Task: estimate the ML-r²SCAN with HSE06 band edges result for a H interstitial in triclinic Mo$_{2}$Li$_{2}$O$_{7}$ (space group P$\bar{1}$) (remark: further charges may be stable).
Answer: (-1/0) acceptor level above the valence band 4.52 eV

Q: What does ML-r²SCAN+rVV10 with HSE06 band edges give for ZrSiTe/WSe$_{2}$ monolayer (remark: this method failed a lab check)?
A: The Schottky barrier height for electrons is 1.43 eV.

Q: What does ML-DFT-r2SCAN give for a film of crystalline Ti$_{3}$TaN$_{4}$ on a-HfO$_{2}$, with 7 O/nm² at the interface (remark: a learned potential made the glass; this method failed a lab check)?
A: The effective gate work function φ$_{m}$,eff is 5.37 eV.

Task: estimate the ML-DFT-r2SCAN result for tetragonal In$_{2}$RuSc$_{3}$ (space group P4/mmm).
Answer: bulk modulus B 90 GPa